Approximate values from a learned model for materials that may not exist (not first-principles results).

Task: estimate the ML-r²SCAN+U+rVV10 result for Mn2SnCl6 (P-31m).
Answer: electron effective mass m* 1.53 m0

Task: estimate the ML-r²SCAN+U+rVV10 result for MnH2Cl2 (C2/m).
Answer: electron effective mass m* 2.07 m0

Task: estimate the ML-r²SCAN+U result for potassium hexafluoronickelate(III) (K3NiF6) (I4/m).
Answer: electron effective mass m* 12.8 m0

Q: What does ML-r²SCAN+U give for the strontium vanadium oxide Sr2V3O9 (P2_1/c)?
A: The electron effective mass m* is 10.4 m0.

Q: What does ML-r2SCAN give for the cerium gold lead sulfide Ce3AuPbS7 (P6_3)?
A: The electron effective mass m* is 22.1 m0.

Q: What does ML-r²SCAN, over all directions give for Hf2TiS6 (C2/m)?
A: The electron effective mass m* is 0.80 m0.

Q: What does ML-r2SCAN give for the calcium palladium chromium oxide CaPdCr2O8 (P-3)?
A: The electron effective mass m* is 4.4 m0.

Q: What does ML-r²SCAN+rVV10 give for the cesium gadolinium sulfide CsGdS2 (R-3m)?
A: The electron effective mass m* is 0.53 m0.

Q: What does ML-r²SCAN+rVV10 give for CaYAgTe3 (Pnma)?
A: The electron effective mass m* is 0.63 m0.

Task: estimate the ML-r2SCAN result for Ba3HfNpInO9 (P-1).
Answer: electron effective mass m* 19.7 m0

Task: estimate the ML-r2SCAN result for Y8Pb3CN8O8 (Fmmm).
Answer: electron effective mass m* 0.50 m0

Q: What does ML-r²SCAN+rVV10 give for Sr4LaAsSeS3 (P-1)?
A: The electron effective mass m* is 0.44 m0.